According to ML-r2SCAN, Sr2Ir3Ge5 (Ibam) has an ε2^inter(1.25 eV) of 23.6.

At the ML-r2SCAN level, YTi₇Bi₃₂Pd₄₀ (P4/mmm, #123) shows an ε2^inter(1.25 eV) of 37.2.

According to ML-r2SCAN, CaPdCuGe₂ (I4̄m2, #119) has an ε2^inter(1.25 eV) of 13.1.

According to ML-r2SCAN, TaRh₂Cu (Fm3̄m, #225) has an ε2^inter(1.25 eV) of 35.7.

According to ML-r2SCAN, In₂Cu₄NiSn₈ (P2/m, #10) has an ε2^inter(1.25 eV) of 42.8.

At the ML-r2SCAN+rVV10 level, Ca2ZrSi (R3m) shows an ε2^inter(1.25 eV) of 19.0.

At the ML-r2SCAN+rVV10 level, La3CuI3 (I4132) shows an ε2^inter(1.25 eV) of 10.0.

At the ML-r2SCAN level, LaMg₂GaSi (I4mm, #107) shows an ε2^inter(1.25 eV) of 23.6.

According to ML-r2SCAN, LaRuAu (C2/m, #12) has an ε2^inter(1.25 eV) of 27.8.

According to ML-r2SCAN, Pt₅CuIn₄ (P3̄m1, #164) has an ε2^inter(1.25 eV) of 16.0.

At the ML-r2SCAN level, La₃Ag₂ (P4/mmm, #123) shows an ε2^inter(1.25 eV) of 26.2.

According to ML-r2SCAN, MgRh₂Zn₂ (P4/mbm, #127) has an ε2^inter(1.25 eV) of 28.7.

According to ML-r2SCAN, ScHfNi₄Si₂ (Amm2, #38) has an ε2^inter(1.25 eV) of 24.8.

According to ML-r2SCAN, CuGa (Pnma, #62) has an ε2^inter(1.25 eV) of 32.2.

At the ML-r2SCAN+rVV10 level, NiSnTe (P2₁3, #198) shows an ε2^inter(1.25 eV) of 32.9.

At the ML-r2SCAN level, Zr9Mn6In3MoRh2 (P4/mmm) shows an ε2^inter(1.25 eV) of 34.0.

According to ML-r2SCAN, TiZn₅ (Immm, #71) has an ε2^inter(1.25 eV) of 24.7.

According to ML-r2SCAN, BeIrN (P4₂/mmc, #131) has an ε2^inter(1.25 eV) of 13.1.

According to ML-r2SCAN, HfCo3 (Imm2) has an ε2^inter(1.25 eV) of 36.4.

According to ML-r2SCAN, Ca₂AuAl (Amm2, #38) has an ε2^inter(1.25 eV) of 17.3.

At the ML-r2SCAN level, ScRhGa2 (Cmcm) shows an ε2^inter(1.25 eV) of 22.6.

According to ML-r2SCAN, YTiGa2 (R3m) has an ε2^inter(1.25 eV) of 25.8.

According to ML-r2SCAN, Mg₅Ir (P6̄2m, #189) has an ε2^inter(1.25 eV) of 26.3.

According to ML-r2SCAN, Ni₅Ti₃Si₂ (Cmcm, #63) has an ε2^inter(1.25 eV) of 33.5.